ordered Na₀.₄Li₁.₆O [I4/mmm], hydrogen interstitial / ML-hybrid DFT (HSE06) (remark: further charges may be stable) / ε(0/1-) − Ev: 3.73 eV
InBiS₃ [P2₁/m], chromium on the indium site / ML-r²SCAN+rVV10 with HSE06 band edges (remark: further charges may be stable) / ε(0/1-) − Ev: 1.54 eV
SnTa₂O₆ [P2₁/c], fluorine on the oxygen site / ML-hybrid DFT (HSE06) (remark: further charges may be stable) / ε(0/1-) − Ev: 2.83 eV
CdBeTe₂ [P3m1], tellurium-on-cadmium antisite / ML-r²SCAN+rVV10 with HSE06 band edges (remark: further charges may be stable) / ε(0/1-) − Ev: 1.23 eV
scandium orthotantalate [P2/c], tungsten on the tantalum site / ML-r²SCAN with HSE06 band edges (remark: further charges may be stable) / ε(0/1-) − Ev: 4.67 eV
GaIn₂Tl₃Na₆S₁₂ [C2], fluorine on the sulfur site / ML-r²SCAN+rVV10 with HSE06 band edges (remark: further charges may be stable) / ε(0/1-) − Ev: 1.65 eV
ReMgN₂ [P3m1], missing magnesium atom / ML-hybrid DFT (HSE06) (remark: further charges may be stable) / ε(0/1-) − Ev: 0.09 eV
Al₂InP₃ [Cc], phosphorus-on-aluminum antisite / ML-hybrid DFT (HSE06) (remark: further charges may be stable) / ε(0/1-) − Ev: 2.18 eV
GaAlO3 [Pna21], Ni on Ga's site / ML-r²SCAN with HSE06 band edges (remark: further charges may be stable) / ε(0/1-) − Ev: 2.53 eV
magnesium tellurite molybdate [P2₁2₁2], hydrogen on the tellurium site / ML-DD-RSH-CAM (remark: further charges may be stable) / ε(0/1-) − Ev: 2.56 eV
Ta₂Te₂O₉ [P2₁/c], germanium on the tantalum site / ML-hybrid DFT (HSE06) (remark: further charges may be stable) / ε(0/1-) − Ev: 0.79 eV
Cu2ZnSnS4 [I-42m], N on S's site / ML-DD-RSH-CAM (remark: further charges may be stable) / ε(0/1-) − Ev: 1.26 eV
TlSO₄F [C2/c], interstitial sulfur / ML-r²SCAN+rVV10 with HSE06 band edges (remark: further charges may be stable) / ε(0/1-) − Ev: 3.01 eV
BaCaTe4 [P4/nbm], N on Te's site / ML-hybrid DFT (HSE06) (remark: further charges may be stable) / ε(0/1-) − Ev: 0.03 eV
Ca5MnP4 [Cm], Ga on Mn's site / ML-hybrid DFT (HSE06) (remark: further charges may be stable) / ε(0/1-) − Ev: 1.35 eV
Ba2La2O5 [Ibca], Ni on La's site / ML-r²SCAN with HSE06 band edges (remark: further charges may be stable) / ε(0/1-) − Ev: 1.76 eV
Tb(SeO3)Cl [Pnma], N on O's site / ML-DD-RSH-CAM (remark: further charges may be stable; 4f levels left out) / ε(0/1-) − Ev: 3.65 eV
trizinc diarsenate [P2₁/c], carbon on the oxygen site / ML-hybrid DFT (HSE06) (remark: further charges may be stable) / ε(0/1-) − Ev: 3.57 eV
aluminium antimonide [P6₃mc], samarium on the aluminum site / ML-r²SCAN+rVV10 with HSE06 band edges (remark: further charges may be stable; 4f levels left out) / ε(0/1-) − Ev: 1.56 eV
disodium diselenide [P-62m], germanium on the selenium site / ML-DD-RSH-CAM (remark: further charges may be stable) / ε(0/1-) − Ev: 2.12 eV
In₂AgAsS₂ [I-4m2], magnesium on the indium site / ML-DD-RSH-CAM (remark: further charges may be stable) / ε(0/1-) − Ev: 0.12 eV
aluminum orthotantalate [C2/m], tantalum-on-aluminum antisite / ML-r²SCAN with HSE06 band edges (remark: further charges may be stable) / ε(0/1-) − Ev: 5.11 eV
Cs8Ta8Si7SnS40 [P-1], S vacancy / ML-DD-RSH-CAM (remark: further charges may be stable) / ε(0/1-) − Ev: 2.74 eV
Nb₂Te₉ [P-1], antimony on the tellurium site / ML-hybrid DFT (HSE06) (remark: further charges may be stable) / ε(0/1-) − Ev: 0.32 eV
InTaO4 [P2/c], W on Ta's site / ML-hybrid DFT (HSE06) (remark: further charges may be stable) / ε(0/1-) − Ev: 4.57 eV
C10H6OS2 [P212121], O vacancy / ML-DD-RSH-CAM (remark: further charges may be stable) / ε(0/1-) − Ev: 3.85 eV
SrGa2As2O [R3m], O vacancy / ML-r²SCAN with HSE06 band edges (remark: further charges may be stable) / ε(0/1-) − Ev: 1.65 eV
NaSiB₃ [R-3m], missing boron atom / ML-r²SCAN with HSE06 band edges (remark: further charges may be stable) / ε(0/1-) − Ev: 1.73 eV
PdBa₅Se₄ [I4/mmm], potassium on the barium site / ML-r²SCAN+rVV10 with HSE06 band edges (remark: further charges may be stable) / ε(0/1-) − Ev: 0.12 eV
lanthanum sesquioxide [P-3m1], chlorine on the oxygen site / ML-PBE0 (remark: further charges may be stable) / ε(0/1-) − Ev: 5.28 eV
magnesium tin nitride [I-42d], tantalum on the tin site / ML-r²SCAN with HSE06 band edges (remark: further charges may be stable) / ε(0/1-) − Ev: 2.70 eV
BiSbTe₃ [P2/m], tin on the antimony site / ML-hybrid DFT (HSE06) (remark: further charges may be stable) / ε(0/1-) − Ev: 0.00 eV